Learned estimates of DFT results for materials that may not exist (not simulated directly):

Calculations on the amorphous SiO2/RuSc interface with ML-r²SCAN (remark: a learned potential made the glass) yield an unrelaxed Wad of 2.63 J m-2. With ML-r2SCAN+rVV10, we obtain for a stack of two LaTe2S monolayers (remark: this method failed a lab check) a work of adhesion of 0.381 J m-2. Calculations on LiMg4Au3Al4O12 [C2/m] with ML-HSE06 yield an estimated band-gap energy of 2.62 eV. Calculations on interstitial Nd in Nd2O2S [P-3m1] with ML-r2SCAN with HSE06 band edges (remark: further charges may be stable; 4f levels left out) yield a (0/-) thermodynamic transition level above the valence band edge of 3.82 eV.